Task: estimate the ML-r2SCAN+rVV10 result for Zr2N2Te (P-3m1).
Answer: unscreened plasma frequency 1.95 eV

Task: estimate the ML-DFT (r2SCAN) result for hexagonal In1 Pd1 Pr1 (No. 189).
Answer: unscreened plasma frequency 3.35 eV

Q: What does ML-DFT (r2SCAN) give for Ca3Mo3N5 (P-1)?
A: The unscreened plasma frequency is 1.37 eV.

Q: What does ML-DFT (r2SCAN) give for tetragonal La3 Mg4 Sr2 Zn1 (No. 115)?
A: The unscreened plasma frequency is 2.26 eV.